Estimates for ideal, clean interfaces

| compound | functional | remark | ideal work of separation [J/m2] |
|---|---|---|---|
| film of CuZn(110) on MnP-structured nickel monosilicide (210) | estimated r2SCAN+rVV10 | this method has passed no lab check, and failed one on pairs that react | 2.8 |
| Ir(111) on ZnWO4(010) (wolframite structure) | estimated r2SCAN+rVV10 | this method failed a lab check: a work of adhesion's change between two substrates | 1 |
| Pnnm CuSe2(001) on R-3m Bi(0001) | estimated r2SCAN+rVV10 | - | 0.5 |
| film of zinc(0001) on rock salt-structured lithium fluoride (001) | estimated r2SCAN+rVV10 | this method failed a lab check: a work of adhesion's change between two substrates | 0.2 |
| Fm-3m aluminum(111)/I-42d silica(100) interface | estimated r2SCAN+rVV10 | this method failed a lab check: work of separation | 1.9 |
| I4₁md niobium arsenide (001)/P6₃/mmc Pm(0001) interface | estimated r2SCAN+rVV10 | - | 3.2 |
| Pbcn CaNb2O6(010) on Pm-3m K3OI(110) | estimated r2SCAN+rVV10 | - | 0.5 |
| P6₃/mmc AuSn(10-11)/Pm-3m FeCo(110) interface | estimated r2SCAN+rVV10 | - | 2.9 |
| Fm-3m scandium arsenide (100)/Pm-3m cesium chloride (100) interface | estimated r2SCAN+rVV10 | this method failed a lab check: work of separation | 0.3 |
| I4/mcm rubidium azide (112)/I4/mcm strontium disulfide (112) interface | estimated r2SCAN+rVV10 | - | 0.9 |
| Pm-3m thallium bromide (110)/R-3m NaInSe₂(10-14) interface | estimated r2SCAN+rVV10 | - | 0.4 |
| P6₃/mmc technetium(0001)/Fdd2 silver(III) oxide (110) interface | estimated r2SCAN+rVV10 | this method failed a lab check: work of separation | 5.3 |
| Fm-3m triiron aluminide (100)/Pm-3m uranium trioxide (100) interface | estimated r2SCAN+rVV10 | this method failed a lab check: work of separation | 2.8 |
| Pnnm chromium tetraboride (001)/Fm-3m sodium iodide (100) interface | estimated r2SCAN+rVV10 | this method failed a lab check: work of separation | 0.6 |
| P6₃/mmc titanium(0001)/Fm-3m praseodymium nitride (100) interface | estimated r2SCAN+rVV10 | this method failed a lab check: work of separation | 2.7 |
| C2/m aluminum niobate (20-1)/Pnma germanium selenide (001) interface | estimated r2SCAN+rVV10 | - | 0.4 |